Ta2Pt3Se8 (space group Pbam), I on Se's site
functional: ML-r2SCAN with HSE06 band edges
remark: further charges may be stable
charge-state transition level (+/0) referenced to the VBM: 1.02 eV

KNa2Ag3P2 (space group P4/ncc)
functional: ML-DFT-HSE06
estimated band gap Eg: 1.15 eV

Sr14La14Si3TcRh7 (space group P4/mmm, #123)
functional: ML-DFT-r2SCAN
plasma frequency ωp: 1.75 eV

29.3Y2O3·57.1ZrO2·13.6Ta2O5 glass
functional: ML-r2SCAN with HSE06's shift
remark: a learned potential made the glass; this method failed a lab check
estimated optical band gap (Tauc): 5.03 eV

ThNiCu (space group Pnma)
functional: ML-DFT-r2SCAN
plasma frequency ωp: 3.21 eV

Zn3Cr3Ce2O16 (space group P1, #1)
functional: ML-DFT-HSE06
estimated band gap Eg: 3.02 eV

Mg2ZrTa6C9 (space group C2/m, #12)
functional: ML-DFT-r2SCAN
remark: without LO-TO splitting
maximum zone-center phonon frequency (no LO-TO splitting): 731 cm^-1

manganese (space group Fm-3m, #225), single zirconium impurity atom
functional: ML-DFT-r2SCAN
heat of solution ΔH_sol from the pure element: 0.30 eV